Calculated results with some random noise added

Ca on Hf's site next to S on O's site in monoclinic HfO2 (P21/c) was studied in approximate HSE (remark: the host may rearrange around Ca_Hf(0)), where its E_bind for neutral defects (positive means attraction) equals 3.15 eV.
Within approximate HSE, the Ti-Zr pair (TiAl–ZrAl) in AlN is found to have an E_bind for Ti_Al⁻ + Zr_Al⁻ ⇌ (Ti_Al-Zr_Al)²⁻ (positive means attraction) of 1.01 eV.